Estimates, from a fitted model

Table. ML-estimated volume per atom [Å³].
NpGa₁.₉₆Gd₀.₀₄ is 20.6
UCo₂C₂ is 11.36
K2USiO6 is 15.72
U₂CoB₆ is 10.19
Cs2Eu2Th3As6 is 32.2
Np₂KF₉ is 14.92
RaBr₂ is 35.7
Th2Ru is 26.1
Fe₃O₂₃Rb₂U₂ is 17.64
Cs2UNi3Pt6 [Fmmm] is 20.2
NpAgB₅O₁₁F is 11.38
ThCaMo₃Se₁₂ is 26.4
ThPtGe is 21.8
Li₃U₇As₅O₃₅ is 14.82
NaTbNiUO₆ is 12.29
Na₂U₃MgO₁₁ is 13.32
Li2H2UO5 is 11.45
CePo is 34.5
USb₀.₉In₀.₁Se is 25.6
CsU2Se6 is 29.0
Li₂U₂Mo₃O₁₆ is 15.11
ThTiO₄ is 13.19
PuAlPO is 17.32
UTi₃Pb₂O₁₁ is 13.20